# A fitted model's guesses for possibly hypothetical materials (not calculations)

We ran ML-r2SCAN meta-GGA on NbIr3Ga2 in No. 123 and found that its average imaginary part of the interband relative permittivity (800–2500 nm) is 16.
We ran ML-r2SCAN meta-GGA on Au2Te4Zn3 in C2/m and found that its average imaginary part of the interband relative permittivity (800–2500 nm) is 7.